Compound & Method & Remark & W_sep [J m⁻²] \\
\hline
Ta-terminated Ta2N(10−11)–Mo(110) interface & ML-r2SCAN+rVV10 & this method failed a lab check & 4.92 \\
WB(110)–Ni(111) interface & ML-r2SCAN+rVV10 & this method failed a lab check & 4.30 \\
MgO(110)–Ga(010) interface & ML-r2SCAN+rVV10 & this method failed a lab check & 1.54 \\
Ti(0001) on Ta2C(01−11) (anti-CdI2 structure) & ML-r2SCAN+rVV10 & this method failed a lab check & 4.61 \\
MoSi2(110)–RuAl(110) interface & ML-r2SCAN+rVV10 & this method failed a lab check & 4.36 \\
CaSnO3(001)–Mo(110) interface & ML-r2SCAN+rVV10 & this method failed a lab check & 3.22 \\
Ca-terminated CaZrO3(010)–Ta(110) interface & ML-r2SCAN+rVV10 & this method failed a lab check & 1.62 \\
Sn(100) on Mo2N(101) (anti-anatase structure) & ML-r2SCAN+rVV10 & this method failed a lab check & 2.12 \\
TiSi(001)–Pt(111) interface & ML-r2SCAN+rVV10 & this method failed a lab check & 4.61 \\
Sr-terminated SrMoO3(001)–Ga(010) interface & ML-r2SCAN+rVV10 & this method failed a lab check & 1.13 \\
KCl(110)–Au(001) interface & ML-r2SCAN+rVV10 & this method failed a lab check & 0.45 \\
Cu3Au(111) on NbB(010) (CrB structure) & ML-r2SCAN+rVV10 & this method failed a lab check & 3.63 \\
MoB2(10−14)–Ni(111) interface & ML-r2SCAN+rVV10 & this method failed a lab check & 4.02 \\
CaZrO3(001)–Sr(111) interface & ML-r2SCAN+rVV10 & this method failed a lab check & 0.93 \\
Al(001) on LiTaO3(10−10) (lithium niobate structure) & ML-r2SCAN+rVV10 & this method failed a lab check & 1.02 \\
Sc2Si2O7(110)–Ni(111) interface & ML-r2SCAN+rVV10 & this method failed a lab check & 1.06 \\
ε-TaN-structured TaN(11−20)–Zr(0001) interface & ML-r2SCAN+rVV10 & this method failed a lab check & 4.00 \\
Y-terminated YB2(11−21)–Pt(111) interface & ML-r2SCAN+rVV10 & this method failed a lab check & 4.00 \\
CaTiO3(100)–Ru(0001) interface & ML-r2SCAN+rVV10 & this method failed a lab check & 1.40 \\
MoC(10−10)–Ti(0001) interface & ML-r2SCAN+rVV10 & this method failed a lab check & 6.19 \\
RuO2(101)–Tl(0001) interface & ML-r2SCAN+rVV10 & this method failed a lab check & 1.23 \\
V-terminated VB2(0001)–Al3Sc(111) interface & ML-r2SCAN+rVV10 & this method failed a lab check & 4.10 \\
YF3(111)–Mo(110) interface & ML-r2SCAN+rVV10 & this method failed a lab check & 0.88 \\
Mo2C(101)–Sb(0001) interface & ML-r2SCAN+rVV10 & this method failed a lab check & 1.84 \\